Formula	Symmetry	Theory	Result
TiFeGa5(112)	P4/mmm, tetragonal	ML-RPBE	oxygen adsorption energy calculated with the RPBE functional -0.5 eV
ZrPd2As2(011)	Pnma, orthorhombic	ML-RPBE	*CO adsorption energy ΔE from RPBE -0.8 eV